Task: estimate the ML-r2SCAN+U+rVV10 result for TlCaMnBr5 in C2/c.
Answer: CBM effective mass 1.75 m_0

Q: What does ML-r²SCAN give for a (100) slab of KAcTiO₄ (potassium actinium titanium oxide) in P4/nmm?
A: The surface energy σ is 0.83 J m-2.